- BaMg2Se3 (1 1 0) (space group Cmc21, No. 36): ML-r2SCAN+rVV10 surface energy 0.55 J/m²
- HfZnGe2 (space group P4/nmm), (113) surface: ML-r2SCAN surface energy 1.20 J/m²
- Ba2Au4Nb3O10 (space group Cmmm), (010) surface: ML-r2SCAN+rVV10 surface energy 0.80 J/m²
- Mg3Na2Br8 (11-20) (space group R-3m, No. 166): ML-r2SCAN surface energy 0.21 J/m²
- Sn2Hf3CaSb6 (1 3 0) (space group Cmmm, No. 65): ML-r2SCAN surface energy 0.60 J/m²
- MnPt3O4 (space group Cmmm), (011) surface: ML-r2SCAN surface energy 1.13 J/m²
- Cu3RhAu2 (20-25) (space group R-3m, No. 166): ML-r2SCAN surface energy 1.50 J/m²
- Mg2GeH (0001) (space group P3m1, No. 156): ML-r2SCAN+rVV10 surface energy 0.59 J/m²
- Al2Hf2Sc (1 1 0) (space group P4/mbm, No. 127): ML-PBEsol surface energy 1.97 J/m²
- ordered ZnBSe1.5S0.5 (2 1 0) (space group Pmn21, No. 31): ML-r2SCAN surface energy 0.34 J/m²
- Ti3C (space group P6322), (0001) surface: ML-r2SCAN surface energy 2.33 J/m²
- Ga20BiIn11O48 (0 1 1) (space group F222, No. 22): ML-r2SCAN surface energy 1.24 J/m²